Surrogate-model predictions for possibly hypothetical materials (not calculations):

Crystal & Space group & Functional & Mean electron effective mass [m_e] \\
\hline
CsAlF4·2H2O & C2/c & ML-r2SCAN & 0.48 \\
Ga3 Nd1 O8 Pb2 & Pn-3m & ML-r2SCAN & 0.85 \\
C20H38N2O8 & P-1 & ML-r2SCAN+rVV10 & 6.1 \\
Bi1 Cl1 O2 Sr1 & I4mm & ML-r2SCAN+rVV10 & 0.43 \\
C14H11N3S & C2 & ML-r2SCAN+rVV10 & 5.5 \\
SrYBSe4 & P21/m & ML-r2SCAN & 0.72 \\
La2 Mg3 O9 Sr1 & Cm & ML-r2SCAN & 1.61 \\
Rb4Cu2HgO4 & C2/m & ML-r2SCAN+U & 1.30 \\
Ba2 Br1 O3 Sc1 & P4/nmm & ML-r2SCAN & 0.69 \\
CsRbCdSn & P21/m & ML-r2SCAN & 0.66 \\
Be1 Cd2 Mg1 S4 & Pc & ML-r2SCAN, without spin-orbit coupling, over all directions & 0.254 \\
C4H10N14O3 & P-1 & ML-r2SCAN+rVV10 & 12.8 \\